Crystal & Functional & Remark & Electron Schottky barrier [eV] \\
\hline
YC2 on AlGaN2(0001) & ML-r²SCAN with HSE06 band edges & this method failed a lab check & 0.94 \\
TiCr2 on Ge(111) & ML-r²SCAN with HSE06 band edges & this method failed a lab check & 0.50 \\
platinum monobismuthide/4H-SiC (0001̄) & ML-r²SCAN with HSE06 band edges & this method failed a lab check & 1.25 \\
PdGa on Ga2AsSb(001) & ML-r²SCAN with HSE06 band edges & this method failed a lab check & 0.20 \\
Ca2In on Si(111) & ML-r²SCAN with HSE06 band edges & this method failed a lab check & 0.45 \\
Hf₅Si₃/aluminum nitride (0001) & ML-r²SCAN with HSE06 band edges & this method failed a lab check & 2.03 \\
YSn3 on InGaP2(001) & ML-r²SCAN with HSE06 band edges & this method failed a lab check & 0.58 \\
dinickel germanide/aluminum nitride (0001̄) & ML-r²SCAN with HSE06 band edges & this method failed a lab check & 3.17 \\
ScSn₂/silicon (111), with In segregated at the interface & ML-r²SCAN with HSE06 band edges & this method failed a lab check & 0.33 \\
MgRh/O-terminated diamond (001) & ML-r²SCAN with HSE06 band edges & this method failed a lab check & 4.01 \\
YSe on AlGaSb2(110) & ML-r²SCAN with HSE06 band edges & this method failed a lab check & 0.66 \\
titanium aluminum carbide 312/AlGaN₂ (101̄0) & ML-r²SCAN with HSE06 band edges & this method failed a lab check & 1.68 \\
yttrium dihydride/In₂AsP (110) & ML-r²SCAN with HSE06 band edges & this method failed a lab check & -0.24 \\
PdGa₅/6H-SiC (0001) & ML-r²SCAN with HSE06 band edges & this method failed a lab check & 1.21 \\
Nb3Pt on 4H-SiC(000-1) & ML-r²SCAN with HSE06 band edges & this method failed a lab check & 1.12 \\
RhSn₂/diamond (111) & ML-r²SCAN with HSE06 band edges & this method failed a lab check & 4.18 \\
lanthanum hexaboride/boron arsenide (001) & ML-r²SCAN with HSE06 band edges & this method failed a lab check & 1.25 \\
Ti3Ga on β-Ga2O3(-201) & ML-r²SCAN with HSE06 band edges & this method failed a lab check & -0.32 \\
CoGa₃/germanium (111) & ML-r²SCAN with HSE06 band edges & this method failed a lab check & 0.61 \\
Er5Si3 on Si(111), with segregated Ag & ML-r²SCAN with HSE06 band edges & this method failed a lab check; 4f levels left out & 0.28 \\
Ni₄B₃/gallium nitride (0001̄) & ML-r²SCAN with HSE06 band edges & this method failed a lab check & 0.44 \\
Nb₆C₅/aluminum antimonide (001) & ML-r²SCAN with HSE06 band edges & this method failed a lab check & 0.89 \\
YNi/silicon (001), with Pd segregated at the interface & ML-r²SCAN with HSE06 band edges & this method failed a lab check & 0.35 \\
Ti₃Au/F-terminated diamond (110) & ML-r²SCAN with HSE06 band edges & this method failed a lab check & 0.82 \\